Properties predicted by machine learning for possibly hypothetical materials (not calculations)

## Ba3SrPt3 in R-3
ML-DFT-r2SCAN results
imaginary part of the dielectric function at 633 nm: 7.2

## CaSi(VO4)2 in C2/m
ML-DFT-r2SCAN results
predicted electronic band gap E_g with SOC included: 3.12 eV